Rough figures, taken from calculations and perturbed at random

Q: What does approximate HSE06 give for C on N's site in β-Si3N4 (P63/m)?
A: The E(1+/0) - E_VBM is 1.29 eV.